Surrogate-model predictions

ML-predicted r²SCAN+rVV10 gives FePt(001)/Cu2CdSiTe4(001) (remark: this method failed a lab check: work of separation) a work of separation of 2.4 J/m².

ML-predicted r²SCAN+rVV10 gives TaN(11-20) (P-62m)/Pt2B(0001) a work of separation of 2.15 J/m².

ML-predicted r²SCAN+rVV10 predicts that CuSe2(010)/AgScSe2(0001) (remark: this method failed a lab check: work of separation) has a work of separation of 0.75 J/m².

ML-predicted r²SCAN+rVV10 predicts that P42/mnm TaO2(110) on I4/m Nb5Se4(100) has a work of separation of 0.49 J/m².

ML-predicted r²SCAN+rVV10 predicts that NbAs(001)/CrGeTe3(0001) (remark: this method failed a lab check: work of separation) has a work of separation of 1.99 J/m².

ML-predicted r²SCAN+rVV10 predicts that Pbcn V2C(110) on Fm-3m Ni(100) has a work of separation of 4.86 J/m².

ML-predicted r²SCAN+rVV10 gives LiPb(01-12)/Be(10-10) a work of separation of 1.64 J/m².

ML-predicted r²SCAN+rVV10 predicts that WSi2(110)/hexagonal CdSe(0001)A (remark: this method failed a lab check: work of separation) has a work of separation of 1.52 J/m².